Q: What does ML-r2SCAN with HSE06's shift give for amorphous Bi63Mo37 oxide (remark: a learned potential made the glass; this method failed a lab check)?
A: The predicted Tauc optical gap is 3.55 eV.

Q: What does ML-r2SCAN with HSE06's shift give for a-Al36.7Si5O44.9N13.4 (remark: a learned potential made the glass; this method failed a lab check)?
A: The predicted Tauc optical gap is 4.96 eV.

Q: What does ML-r2SCAN with HSE06's shift give for amorphous germanium-silicon-selenium (47 at.% Ge, 12 at.% Si and 41 at.% Se) (remark: a learned potential made the glass; this method failed a lab check)?
A: The predicted Tauc optical gap is 0.80 eV.

Q: What does ML-r2SCAN with HSE06's shift give for amorphous Al73Cu27 oxide (remark: a learned potential made the glass; this method failed a lab check)?
A: The predicted Tauc optical gap is 4.11 eV.